Predictions of a model fitted to DFT for real and hypothetical materials (not calculations).

crystal & theory & remark & Young's modulus [GPa] \\
\hline
Ag$_{7}$Ge$_{15}$Sb$_{25}$Te$_{53}$ glass & ML-r²SCAN+rVV10 & a learned potential made the glass & 24.8 \\